Approximate values: calculated results with some random noise added.

Within approximate hybrid DFT (HSE06), the Eb (EF at midgap, positive = bound) for a nearest-neighbor Zr_Al–Ti_Al pair in α-Al₂O₃ (No. 167) comes to 0.1 eV.
Here the conduction band lineup (Ag₂BaSnSe₄ measured from MgSiN₂) for orthorhombic Ag₂BaSnSe₄ (001) on orthorhombic MgSiN₂ (010) is given by approximate r2SCAN+rVV10 with HSE06 band edges as about -3.1 eV.
For F_i at the Si/Si₀.₇₅Ge₀.₂₅(001) heterointerface (1.66×10¹⁴ per cm²) (remark: the alloy is an ordered stand-in), the E_rel of the interface interstitial vs. the main interface site expected from approximate DFT (r2SCAN) is about 0.0 eV.
The conduction band lineup (CaFI measured from GaS) that approximate r2SCAN+rVV10 with HSE06 band edges assigns to the 2D heterostructure CaFI/GaS is 1.3 eV.
Turning to a nearest-neighbor Hᵢ–Si_C pair in diamond (C) (remark: Si_C–H_i(0) is lower with its parts further apart), the approximate hybrid DFT (HSE06) Eb (neutral pair from neutral constituents, positive = bound) amounts to -0.40 eV.
Density functional theory with approximate DFT (r2SCAN) puts the three-dimensional migration energy for Si migration by the interstitial mechanism in Y3Al5O12 (Ia-3d, garnet, charge +4) at 2.50 eV.
Modelling Se in place of Si at the interface of GaP on Si(001) (0.84×10¹⁴ per cm²) with approximate DFT (r2SCAN), one finds that the solute segregation energy ΔE_seg referenced to a bulk-like site in Si is -0.25 eV.
In this work, the metastable (1+/0) charge transition level above the VBM for C on N's site next to Zn on Ga's site in wurtzite GaN (P63mc) at the approximate DFT (r2SCAN) level is about 0.1 eV.
The predicted change in n-type Schottky barrier height for the aluminum dopant replacing silicon at site 1 of atomic plane 4 (coordinated by 4 Si) at the interface between silicon and amorphous Ti₀.₅₀Si₀.₅₀, sample 14, using approximate HSE06+SOC, is about 0.6 eV.
With exchange and correlation described by approximate DFT (r2SCAN), the segregation energy E_seg from the In₀.₅Ga₀.₅P interior for cadmium sitting on gallium or indium sites where the In₀.₅Ga₀.₅P layer meets the underlying GaAs(001) (0.78×10¹⁴ per cm²) is -0.1 eV.
Method: approximate r2SCAN (VASP, relaxed, spin orbit: False); property: segregation energy ΔE_seg vs. bulk; structure: an amorphous Ti₀.₅₀(Si,Ge)0.50 contact to Si₀.₅Ge₀.₅ with Sb substituting for Si in the film (site 5 of sample 21, neighbours: 7 Ti, 1 Ge); value: about -1.1 eV.
The Eb ((As_N-C_N)′ formed from As_N× + C_N′, positive = bound) that approximate DFT (r2SCAN) assigns to a nearest-neighbor C_N–As_N pair in wurtzite GaN is 0.2 eV.
Our approximate r2SCAN+rVV10 with HSE06 band edges estimate of the conduction band lineup (WTe₂ measured from Mo₀.₇₅W₀.₂₅Te₂) for the 2D heterostructure WTe₂/Mo₀.₇₅W₀.₂₅Te₂ is about 0.26 eV.
The energy of vacancy formation obtained with approximate DFT (r2SCAN) for the vanadium–vacancy pair moving on the rhodium sublattice in fcc Rh (No. 225) is 1.63 eV.
The entry for B for Ge in plane 1 (site 6, with 1 Ti, 1 Ge and 2 Si as neighbours) at a contact of amorphous Ti0.50(Si,Ge)0.50 on Si0.5Ge0.5, wide sample 6 records the approximate r2SCAN (Ansatz, on VASP's structure, k points: 3) segregation energy ΔE_seg vs. bulk as 0.51 eV.
